Surrogate-model predictions

| compound | symmetry | system | functional | remark | result |
|---|---|---|---|---|---|
| tungstenite (tungsten disulfide) | P6_3/mmc | Cd_W–O_S complex | estimated HSE06 | shallow levels aren't counted | charge-state transition level (-2/-1) referenced to the VBM 0.71 eV |
| sinoite (disilicon dinitride oxide) | - | substitutional As on the N site next to vanadium at an interstitial site | ML-estimated HSE06 | shallow levels aren't counted | charge-state transition level (+1/+2) referenced to the VBM 2.22 eV |
| ferroelectric orthorhombic hafnia | - | Ca_Hf–Te_O complex | estimated HSE06 | shallow levels aren't counted | charge-state transition level (0/+2) referenced to the VBM 1.69 eV |
| 4H-silicon carbide | P6_3mc | Cl_C–Pt_C complex | ML-estimated HSE06 | shallow levels aren't counted | charge-state transition level (0/+1) referenced to the VBM 2.33 eV |
| CuAu-I ordered In0.5Ga0.5As | - | Ag_Ga–Ge_In complex, ordered mixed crystal | ML-predicted HSE06 | shallow levels aren't counted | charge-state transition level (-1/0) referenced to the VBM 0.2 eV |
| GaN (gallium nitride) | - | Ca_Ga–Ta_Ga complex | ML-predicted HSE06 | shallow levels aren't counted | charge-state transition level (0/+1) referenced to the VBM 2.99 eV |
| hexagonal lanthana | - | C_La–N_O complex | ML-predicted HSE06 | shallow levels aren't counted | charge-state transition level (+5/+6) referenced to the VBM 1.24 eV |
| tetragonal SrTiO3 | I4/mcm | interstitial K next to interstitial vanadium (V, which isn't a vacancy) | surrogate HSE06 | shallow levels aren't counted | charge-state transition level (+1/+2) referenced to the VBM 3 eV |
| HfZrO4 | Pc | Zn on Zr's site next to a vacancy of Zr, an ordered alloy | ML-HSE06 | shallow levels aren't counted | charge-state transition level (-2/-1) referenced to the VBM 1.49 eV |